These calculated values have been blurred a little, so none is exact

At the approximate HSE06 level, the (Mg_Hf–C_O) defect complex in monoclinic HfO₂ shows a (2-/4-) CTL above the VBM of 4.45 eV.

At the approximate HSE06 level, Cl on O's site next to Nb on Zr's site in monoclinic ZrO2 (P21/c) shows a (+/0) CTL above the VBM of 4.14 eV.

According to approximate HSE06, the (Sn_Si–Ge_Si) defect complex in α-quartz SiO₂ (remark: the host may rearrange around Ge_Si–Sn_Si(-2); a lower state of Ge_Si–Sn_Si(-2) may be missing) has a (-/2-) CTL above the VBM of 6.78 eV.